Machine-learned estimates follow: all values approximate what the named method would give, and none is a calculation or measurement. Some random noise has been added.

The ML-r2SCAN functional places the impurity-modified work of separation for the Ru(0001)/O-ended delafossite-type PdCoO2(0001) stack with H at a coverage of 0.86 ML between the layers (remark: not checked against measurements) at 1.07 J/m².
For the Cd(0001)/β-YF3-type YF3(010) junction incorporating 3.6e14 B atoms per square centimetre (remark: not checked against measurements), we find the ML-r2SCAN work of adhesion (energy per area to part the interface into relaxed surfaces, leaving the impurity where the energy is lower) to be 0.2 J/m².
The value we adopt for the ML-r2SCAN+rVV10 separation energy per unit area (after relaxation, impurity kept on the side that minimizes the energy) of rutile-type SnO2(100) coated with Au(001), with C at an areal density of 2.2 nm^-2 at the boundary (remark: this method failed a lab check: a work of adhesion's change between two substrates) is 0.32 J/m².
For the relaxed interfacial work of separation for Al3Sc(111) on anti-CdI2-type Ta2C(0001) with O at 0.19 monolayer coverage between them (remark: not checked against measurements), the ML-r2SCAN value is 2.9 J/m².
Our ML-r2SCAN estimate of the relaxed separation work for a film of Pt(111) on α-cristobalite-type SiO2(001) with O at an areal density of 7.0 nm^-2 at the interface (remark: not checked against measurements) is 1.3 J/m2.
Result for the Nb(110)/matlockite-type LaOCl(001) boundary decorated with F at an areal density of 5.9 nm^-2 (remark: not checked against measurements), ML-r2SCAN level, film-substrate work of separation (including relaxation, with the impurity remaining on the surface where it is more stable): 0.61 J/m2.
Using ML-r2SCAN+rVV10, we find that the interfacial work of separation (both surfaces relaxed, impurity retained by the one that binds it more strongly) for an overlayer of Ta(110) on Ti-ended Ti2AlN(0001) (211 MAX structure) with Cl at 1/3 monolayer coverage at the buried interface (remark: this method has passed no lab check, and failed one on pairs that react) is about 2.3 J/m2.
ML-r2SCAN | a layer of RuAl(110) on a substrate of tungsten carbide-type MoC(10-10) with 8.2 F atoms per square nanometre sandwiched between them (remark: not checked against measurements) | separation energy per unit area (after relaxation, impurity kept on the side that minimizes the energy) | 0.32 J/m²
The predicted separation energy per unit area (after relaxation, impurity kept on the side that minimizes the energy) for an overlayer of W(110) on Ti5Si3(10-10) (Mn5Si3 structure) with 5.9 Cr atoms per square nanometre at the buried interface (remark: not checked against measurements), using ML-r2SCAN, is 4.1 J/m2.
